{"formula": "GaB2", "sg": "P6/mmm", "xc": "ML-r²SCAN", "remark": "without LO-TO splitting", "ω_max(Γ) [cm⁻¹]": 878}
{"formula": "C36H34O4", "sg": "P-1", "xc": "ML-r²SCAN", "remark": "without LO-TO splitting", "ω_max(Γ) [cm⁻¹]": 3201}
{"formula": "Ba2CuTeO6", "sg": "P-1", "xc": "ML-r2SCAN+U", "remark": "without LO-TO splitting", "ω_max(Γ) [cm⁻¹]": 722}
{"formula": "LaRh2Pt2C", "sg": "I4/mmm", "xc": "ML-r²SCAN", "remark": "without LO-TO splitting", "ω_max(Γ) [cm⁻¹]": 652}